Surrogate-model predictions

crystal & space group & system & method & remark & result \\
\hline
3C-SiC & - & complex of the silicon vacancy and a Li_i interstitial & ML-HSE06 & - & complex binding energy with E_F at mid-gap 1.72 eV \\
hexagonal BN & - & substitutional Be on the B site directly beside Si at a site normally held by N & ML-predicted HSE06 & - & binding energy associated with Be_B(0) + Si_N(+1) → Be_B–Si_N(+1) 2.57 eV \\
C & Fd-3m & Si migration by the vacancy mechanism, diamond-cubic, on C's site, paired with a vacancy of C, charge -1 & estimated r2SCAN & - & migration enthalpy 7.72 eV \\
sinoite (Si2N2O) & - & I on N's site next to W on Si's site & ML-predicted HSE06 & - & binding energy (attraction positive) for I_N(+2) + W_Si(+1) → I_N–W_Si(+3) -0.79 eV \\
beta-Si3N4 & - & Re at a Si site next to an extra, interstitial Na atom & ML-HSE06 & shallow levels aren't counted & E_C − ε(0/-1) 1.49 eV \\
2H-MoS2 & P63/mmc & complex of a C_S substitution and zinc at a molybdenum site & surrogate HSE06 & - & binding energy (Fermi level at the conduction band's bottom) -0.56 eV \\
2H-WS2 & P63/mmc & complex of N replacing a S atom and a Co interstitial & ML-estimated HSE06 & - & reaction energy gain for N_S(-1) + Co_i(+1) → N_S–Co_i(0) 0.86 eV \\
Sc2O3 & - & Mo on interstitial sites with charge +2, bixbyite & ML-r2SCAN & - & diffusion barrier 2.13 eV \\
wurtzite AlN & - & Ge on Al's site next to W on Al's site & ML-HSE06 & shallow levels aren't counted & transition level below conduction band (+1/0) 1.4 eV \\
zinc-blende AlAs & - & Ga_Al–V_Al pair carrying total charge -3 & ML-predicted r2SCAN & - & rate-limiting migration barrier 1.97 eV \\
germanium & - & interstitial Li next to interstitial Mn & ML-HSE06 & shallow levels aren't counted & +2/+1 charge-state transition energy above the VBM 0.37 eV \\
tetragonal SrTiO3 & I4/mcm & Na_Sr-Cl_i pair & ML-HSE06 & - & energy lowering upon pairing, Na_Sr(-1) + Cl_i(0) → Na_Sr–Cl_i(-1) 0.24 eV \\